# Approximate values from a learned model

At the ML-DFT-r2SCAN level, a (221)-oriented surface of USn3 (space group Pm-3m, #221) shows a surface energy σ of 0.75 J m⁻².

At the ML-DFT-r2SCAN level, a film of PtTe on CdZnTe2(001) shows an interface energy per unit area of 0.61 J m⁻².

At the ML-r2SCAN with HSE06 band edges level, the Pb_Zr defect in Pb3ZrTi2O9 (space group Cm, #8) (under the most favorable growth conditions for the defect) (remark: further charges may be stable) shows a formation energy (E_F = E_g/2) of 0.92 eV.

At the ML-DFT-r2SCAN level, Ba2Sr2AsPO (space group P1, #1) shows a m_h* of 0.59 m0.

At the ML-r2SCAN with HSE06 band edges level, a film of TiTe on Ge(110) (remark: this method failed a lab check) shows a Φ_Bn of 0.54 eV.

According to ML-DFT-r2SCAN, amorphous Sb-Te-Ga-As (21 at.% Te, 17 at.% Ga and 5 at.% As, balance Sb) (remark: a learned potential made the glass) has a low-frequency dielectric constant of 36.4.

According to ML-DFT-r2SCAN, CaMg7Cu5 (space group Imm2, #44) has an ω_p of 5.09 eV.

According to ML-DFT-r2SCAN, Y3ZrRh4 (space group P4/mmm, #123) has a heat of formation of -0.85 eV atom⁻¹.

At the ML-DFT-r2SCAN level, Mo16N21 (space group P-62m, #189) shows a ρ(300 K) of 45.4 μΩ-cm.

At the ML-G0W0 with spin-orbit coupling level, C4H4N4Cl2 (space group P21/c, #14) shows an estimated energy band gap of 5.07 eV.

According to ML-DFT-r2SCAN, an YNb gate on a-SiO2 (remark: a learned potential made the glass; this method failed a lab check) has an effective metal work function of 3.17 eV.

At the ML-DFT-r2SCAN level, Y2In3Ga2 (space group Cmmm) shows an estimated energy band gap of 0.00 eV.

At the ML-DFT-r2SCAN level, a (112)-oriented surface of Ba2SiO4 (space group I4/mmm, #139) shows a surface energy σ of 0.50 J m⁻².

According to ML-DFT-r2SCAN, an isolated Ir impurity in Mo (space group Im-3m, #229) has an enthalpy of solution from the pure element of 0.34 eV.

According to ML-DFT-r2SCAN, a CrSc gate on a-SiO2 (remark: a learned potential made the glass) has an unrelaxed work of separation of 3.18 J m⁻².

At the ML-DFT-HSE06 level, a (001)-oriented surface of Ca2BiVO6 (space group P21, #4) (from the bulk band edges) shows an ionization potential (IP) of 6.35 eV.